# Surrogate-model predictions for known or invented materials (not simulated directly)

When the crystalline ZrC/ZrO2 interface is calculated with ML-r2SCAN meta-GGA (remark: a learned potential made the glass), the ideal work of separation with unrelaxed surfaces is 2.08 J/m².

When HfSc on amorphous ZrO2 is calculated with ML-r2SCAN meta-GGA (remark: a learned potential made the glass), the ideal work of separation with unrelaxed surfaces is 4.75 J/m².

We ran ML-r2SCAN meta-GGA on the largely disordered Ag3Ru/HfO2 interface (remark: a learned potential made the glass) and found that its ideal work of separation with unrelaxed surfaces is 0.98 J/m².

When the YZr/ZrO2 interface is calculated with ML-r2SCAN meta-GGA (remark: a learned potential made the glass), the ideal work of separation with unrelaxed surfaces is 4.28 J/m².